Values estimated by a neural network for known or invented materials (not simulated directly):

ML-r2SCAN run on CuCaRuO4 [Imma, no. 74] finished: single-crystal elastic constant C12 = 90 GPa